Machine-learning estimates, not calculations

surrogate r2SCAN+rVV10 gives Zr (0001) on a lithium niobate-structured LiTaO3 (11−20) substrate (remark: this method failed a lab check: a work of adhesion's change between two substrates) an ideal work of separation (W_sep) of 2.5 J m-2.

surrogate r2SCAN+rVV10 gives P63/mmc InSe(0001) on P63/m LaBr3(10-10) a separation work of 0.2 J m-2.

surrogate r2SCAN+rVV10 gives I4/mmm La2BiO2(103) on P42/mnm RuO2(100) a separation work of 2 J m-2.

surrogate r2SCAN+rVV10 gives rhombohedral Tl2O (0001) with a fcc Cu (100) overlayer (remark: this method failed a lab check: work of separation) a separation work of 1.2 J m-2.

surrogate r2SCAN+rVV10 predicts that MoSi2-type TaNi2 (001) with a bcc W (110) overlayer has a separation work of 5 J m-2.

surrogate r2SCAN+rVV10 predicts that cubic TiRu (110) with a cubic Ca (100) overlayer has a separation work of 2.2 J m-2.

surrogate r2SCAN+rVV10 gives Pm-3m LaPd3(100) on P4/mmm FePt(001) a separation work of 4.1 J m-2.

surrogate r2SCAN+rVV10 predicts that antifluorite Li2O (111) with a tetragonal TaO2 (100) overlayer (remark: this method failed a lab check: work of separation) has a separation work of 0.5 J m-2.

surrogate r2SCAN+rVV10 gives Ni (001) on a rhombohedral MoB2-structured MoB2 (10−14) substrate (remark: this method has passed no lab check, and failed one on pairs that react) an ideal work of separation (W_sep) of 4.3 J m-2.

surrogate r2SCAN+rVV10 gives cubic Ge (110) with a tetragonal FePt (100) overlayer (remark: this method failed a lab check: work of separation) a separation work of 2.8 J m-2.

surrogate r2SCAN+rVV10 gives P6/mmm LaGa2(10-11) on Cmcm BaZnOS(110) (remark: this method failed a lab check: work of separation) a separation work of 1.6 J m-2.

surrogate r2SCAN+rVV10 predicts that Pnma Ni2Si(100) on R-3m CdCl2(0001) (remark: this method failed a lab check: work of separation) has a separation work of 0.9 J m-2.

surrogate r2SCAN+rVV10 gives cubic RbBr (100) with a δ-Ni2Si (001) overlayer (remark: this method failed a lab check: work of separation) a separation work of 0.6 J m-2.

surrogate r2SCAN+rVV10 predicts that CsCl-type TlCl (100) with a trigonal BaMg2As2 (0001) overlayer has a separation work of 0.4 J m-2.

surrogate r2SCAN+rVV10 predicts that Im-3m Na(110) on P42/nmc Nb4O5(100) has a separation work of 1.3 J m-2.

surrogate r2SCAN+rVV10 gives cubic AlAs (110) with a cubic GaP (100) overlayer a separation work of 1.1 J m-2.